Values estimated by a neural network for materials that may not exist (not first-principles results)

Calculations on ordered LiBr0.5I0.5 (space group R-3m, rhombohedral) with ML-r2SCAN meta-GGA yield a shear modulus G of 14 GPa. Calculations on Li2C2O4 (space group P21/c) with ML-r2SCAN meta-GGA (remark: without LO-TO splitting) yield a highest Γ-point phonon frequency of 1757 cm-1. Calculations on La2NS (space group Fd-3m, cubic) with ML-r2SCAN meta-GGA yield a resistivity ρ at 300 K of 37 μΩ·cm. With an ML model of a dielectric-dependent hybrid with spin–orbit coupling, we obtain for the NaTa0.75Nb0.25O3–LaSc0.75Lu0.25O3 heterointerface on KTa0.5Sb0.5O3(001) (remark: this method failed a lab check) a valence band lineup (NaTa0.75Nb0.25O3 measured from LaSc0.75Lu0.25O3) of -0.3 eV. With ML-r²SCAN on a learned potential's paths, we obtain for Al vacancy hopping in ordered In0.25Al0.75Sb (space group Pmn2_1, orthorhombic) (path: the easiest) a diffusion barrier of 1.6 eV. With ML-HSE06 hybrid DFT, we obtain for P_Mn in FrMnP (space group P4/nmm, tetragonal) (remark: further charges may be stable) a transition level ε(0/+) measured from the VBM of 0.6 eV. With ML-r²SCAN+rVV10, we obtain for Ba2Ag2AsP (space group P-6m2) an isotope-pure κ_ph at T = 300 K, averaged over directions (BTE, r2SCAN) of 3.0 W/m-K. With ML-r2SCAN meta-GGA, we obtain for a-Ni60Lu35Al5 (remark: a learned potential made the glass; the modulus is about 15% above a fully relaxed glass's) a Young's modulus of 81 GPa. With ML-r²SCAN+rVV10, we obtain for YZr2Sb (space group Cmcm) an estimated electronic band gap of 0.0 eV. Calculations on V_Te^× in LuBiTe3 (space group Pnnm, orthorhombic) (Te-rich) with ML-HSE06+D3 yield an E_form of 2.0 eV. Calculations on NaLaHg2Ti4O12 (space group Imm2, orthorhombic) with ML-r2SCAN meta-GGA yield an effective mass (holes) of 2.1 m_e. With ML-r2SCAN meta-GGA, we obtain for Na2ZnSn3 (space group Pmc2_1, orthorhombic) a Drude plasma frequency of 2.6 eV.